These calculated values have been blurred a little, so none is exact.

Result for the Ge/Si(001) heterojunction with In on an interfacial Ge or Si site (1.69×10¹⁴ atoms/cm²), approximate r²SCAN level, partition energy ΔE_part (in Ge relative to in Si): about -0.6 eV.
Entry for In0.25Ga0.75N on GaN(0001) with Cl incorporated interstitially at the interface (2.85×10¹⁴ atoms/cm²): approximate HSE06 dopant energy in bulk In0.25Ga0.75N relative to bulk GaN = about -0.90 eV.
We consider an interstitial Cu atom at the GaAs-on-Ge(110) interface (1.46×10¹⁴ atoms/cm²) (remark: another sort of site lies lower), for which the approximate r²SCAN partition energy in GaAs relative to Ge is about 0.24 eV.
The table lists the approximate HSE06 partition energy in Si0.5Ge0.5 relative to Si for Si0.5Ge0.5 on (110) Si with Pb substitution for either Ge or Si at the interface (1.19×10¹⁴ atoms/cm²) (remark: the alloy is an ordered stand-in) as 0.00 eV.
Our approximate HSE06 estimate of the partition energy ΔE_part (in Ge relative to in Si) for the Ge/Si(001) heterojunction with B on an interfacial Ge or Si site (1.69×10¹⁴ atoms/cm²) is about -0.54 eV.
With approximate HSE06, the partition energy in Si0.5Ge0.5 relative to Ge for Cu as an interstitial at the interface of Si0.5Ge0.5 on Ge(001) (1.55×10¹⁴ per cm²) (remark: another sort of site lies lower; the alloy is an ordered stand-in) is about -0.4 eV.
Result for Na as an interstitial at the interface of GaAs on Ge(001) (1.55×10¹⁴ per cm²), approximate r²SCAN level, partition energy in GaAs relative to Ge: 0.03 eV.
We consider N substituting for As or P at the In0.5Al0.5As/InP(001) interface (1.43×10¹⁴ atoms/cm²), for which the approximate r²SCAN dopant energy in bulk In0.5Al0.5As relative to bulk InP is -0.7 eV.
For Si0.5Ge0.5 on (001) Si with Zn substitution for either Ge or Si at the interface (1.69×10¹⁴ atoms/cm²) (remark: the alloy is an ordered stand-in), we find the approximate r²SCAN partition energy in Si0.5Ge0.5 relative to Si to be about -0.4 eV.
The entry for Se substituting for As or P at the In0.5Ga0.5As/InP(001) interface (1.43×10¹⁴ atoms/cm²) records the approximate r²SCAN dopant energy in bulk In0.5Ga0.5As relative to bulk InP as -0.16 eV.
Question: For Mg in place of Ga or In at the interface of In0.5Ga0.5P on GaAs(001) (1.56×10¹⁴ per cm²), what is the dopant energy in bulk In0.5Ga0.5P relative to bulk GaAs in approximate r²SCAN? Answer: -0.1 eV.
Note on the AlN/GaN(0001) heterojunction with an interfacial O_N defect (2.85×10¹⁴ atoms/cm²): dopant energy in bulk AlN relative to bulk GaN with approximate HSE06 is about 0.6 eV.
